{"formula": "(0001)-oriented Na2SrTe2 surface", "sg": "R-3m", "xc": "ML-DFT-r2SCAN", "ionization potential [eV]": 3.8}
{"formula": "Pd12V3Sb", "sg": "P4/mmm", "xc": "ML-DFT-r2SCAN", "predicted band gap [eV]": 0.0}
{"formula": "Al3SnGe6As3O26", "sg": "P2/m", "xc": "ML-DFT-r2SCAN", "bulk modulus [GPa]": 239}
{"formula": "amorphous Ge30Al20Se50", "xc": "ML-r²SCAN+rVV10", "remark": "a learned potential made the glass", "formation energy [eV/atom]": -0.5}
{"formula": "(13-2)-oriented Sr2Zn2Ga surface", "sg": "C2/m", "xc": "ML-DFT-r2SCAN", "adsorption energy of NH3 by r2SCAN [eV]": -0.7}
{"formula": "(11-1)-oriented Ba2Hf3S8 surface", "sg": "C2/m", "case": "from the bulk band edges", "xc": "ML-DFT-HSE06", "ionization potential [eV]": 6.1}
{"formula": "film of crystalline W3Rh on alumina, with 4.5 interfacial O atoms per nm²", "xc": "ML-DFT-r2SCAN", "remark": "a learned potential made the glass", "unrelaxed work of separation [J/m²]": 2.1}
{"formula": "amorphous SiO2/HfO2 gate stack with 3.6×10¹⁴ cations/cm² in its GaO_x dipole layer", "xc": "ML-DFT-r2SCAN", "remark": "a learned potential made the glass; this method failed a lab check; the HfO2 is largely crystalline", "threshold shift [V]": 0.13}
{"formula": "hexagonal cadmium(0001) on hexagonal tungsten mononitride (10-12)", "xc": "ML-r²SCAN+rVV10", "remark": "this method failed a lab check", "work of separation [J/m²]": 2.4}
{"formula": "(10-10)-oriented iron monoantimonide surface", "sg": "P63/mmc", "xc": "an ML model of the study of adsorption in HSE06+D4 (starting from r²SCAN's structures)", "adsorption energy of CO by HSE06+D4 [eV]": -1.6}
{"formula": "In0.9375Ga0.0625As0.9375Sb0.0625–Al0.25Ga0.75Sb heterointerface, strained to InP (001)", "xc": "ML-HSE06 + spin-orbit coupling", "remark": "this method failed a lab check", "hole barrier from the first layer into the second [eV]": -0.5}
{"formula": "Pb15CdCo16", "sg": "Im-3m", "xc": "ML-HSEsol", "predicted band gap [eV]": 0.0}
{"formula": "HfSnO4", "sg": "Cmmm", "case": "Ni on Sn's site, in the growth that favours it most", "xc": "ML-r²SCAN with HSE06 band edges", "remark": "further charges may be stable", "formation energy with Fermi level in mid gap [eV]": 1.6}
{"formula": "K9AlGa2Sb6", "sg": "Ibam", "xc": "ML-r²SCAN+rVV10", "mean electron effective mass [electron masses]": 0.9}
{"formula": "Ta3Lu on amorphous Al2O3", "xc": "ML-DFT-r2SCAN", "remark": "a learned potential made the glass; this method failed a lab check", "effective work function [eV]": 3.5}
{"formula": "CaLaIrSn", "sg": "Pnma", "case": "(111) surface", "xc": "ML-DFT-PBEsol", "surface energy [J/m²]": 0.9}
{"formula": "film of largely disordered CaMo on hafnium oxide", "xc": "ML-DFT-r2SCAN", "remark": "a learned potential made the glass", "unrelaxed work of separation [J/m²]": 3.4}
{"formula": "Cs2Na2B10O17", "sg": "C2/c", "xc": "ML-r²SCAN+rVV10, quasi-harmonic to first order", "mean linear thermal expansion at 300 K by r2SCAN [10⁻⁶/K]": 12}
{"formula": "(111)-oriented Hf2RhAs surface", "sg": "P21/m", "xc": "an ML model of the study of adsorption in HSE06 (starting from r²SCAN's structures)", "adsorption energy of H by HSE06 [eV]": -1.0}
{"formula": "amorphous Al0.55Si0.45OxNy (N/(N+O) = 0.35)", "xc": "ML-r²SCAN+rVV10", "remark": "a learned potential made the glass", "Young's modulus [GPa]": 164}
{"formula": "CaGaSbP2", "sg": "P2/c", "xc": "ML-DFT-r2SCAN", "predicted band gap [eV]": 0.1}
{"formula": "Mg3Zr12Ti", "sg": "P4/mmm", "xc": "ML-DFT-r2SCAN", "predicted band gap [eV]": 0.0}
{"formula": "BaMgCdFePd7", "sg": "F222", "xc": "ML-DFT-r2SCAN", "plasma frequency [eV]": 2.9}
{"formula": "(100)-oriented CaNi2Si2 surface", "sg": "I4/mmm", "xc": "ML-DFT-r2SCAN", "adsorption energy of H by r2SCAN [eV]": -0.6}